Surrogate-model predictions

monoclinic HfO2, nearest-neighbour pair of N substituting for O and Lu occupying one Hf site / ML-HSE06 (remark: shallow levels aren't counted) / E_C − ε(+3/+2) 4.17 eV
SiC, Co_Si with a neighbouring V_Si in charge state -1, 4H / surrogate r2SCAN / migration barrier 3.67 eV
β-Si3N4, B replacing a Si atom paired with Te substituting for N / ML-predicted HSE06 (remark: shallow levels aren't counted) / +2/+1 transition level relative to the CBM (downward) 5.27 eV
diamond, complex of Si on the C sublattice and the Sn_C substitutional defect at nearest-neighbour separation / estimated HSE06 (remark: shallow levels aren't counted) / ε(+1/0) above the valence band maximum 1.18 eV
monoclinic ZrO2 (P21/c), complex of vanadium in an interstitial position and an In-on-Zr substitution / ML-HSE / complex binding energy (positive means attraction) for (In_Zr-vanadium_i)′ from In_Zr′ + vanadium_i^× 0.27 eV
α-Al2O3 (R-3c), B_Al-Co_i pair / ML-HSE06 / binding energy (positive if they attract) (Fermi level at the conduction band's bottom) 1.86 eV
MgO (Fm-3m), Sr substituting Mg and migrating via a Mg vacancy in charge state -2, rock-salt / surrogate HSE06 / activation energy for migration 2.54 eV
beta-Ga2O3 (C2/m), 1NN complex of Cl at a site normally held by O with the K-on-Ga substitution / estimated HSE06 / binding energy for all-neutral constituents 3.75 eV
Hf0.5Zr0.5O2 in hafnia's polar orthorhombic form, with Hf and Zr in alternate (001) planes, nearest-neighbor pair of an extra, interstitial O atom and Y substituting for Hf / ML-predicted HSE06 (remark: shallow levels aren't counted) / ε(+1/-1) referenced to the valence band edge 1.16 eV